A fitted model's guesses for materials that may not exist.

crystal  symmetry  case  method  remark  result
non-crystalline (B₂O₃)₀.₈₀₂(TiO₂)₀.₁₉₈  -  -  ML-r²SCAN+rVV10  a learned potential made the glass  dens. 2.1 g/cc
(Li,P)Ox-inserted amorphous SiO₂/HfO₂ (inserted cations: 75% Li, 25% P)  -  -  ML-r²SCAN  a learned potential made the glass; this method failed a lab check; the HfO2 is largely crystalline  threshold voltage shift -0.78 V
SiGe covered by a-Ga₀.₈Hf₀.₂O₁.₆  -  -  ML-r²SCAN with hybrid band edges  a learned potential made the glass; this method failed a lab check  conduction-band offset ΔEc (barrier for electrons) 0.3 eV
a-Co₄₈Fe₁₇Ta₁₄B₂₁  -  -  ML-r²SCAN  a learned potential made the glass; the modulus is about 15% above a fully relaxed glass's  elastic modulus 191 GPa
Fm-3m Rb2PbCl6(110) on Pnma CaTiO3(100)  -  -  ML-r²SCAN+rVV10  this method failed a lab check  interface separation energy 0.5 J/m^2
AuNaO₂  #63  vacancy-mediated Na self-diffusion, ion charge: 3, path: the easiest  ML-r²SCAN on a learned potential's paths  -  Em 0.6 eV
NbO  #189  (112̄0) surface  ML-r²SCAN  -  surface energy per unit area 1.6 J/m^2
AuCu/CdZnTe₂(110) Schottky contact  -  -  ML-r²SCAN  -  energy per unit interface area 0.8 J/m^2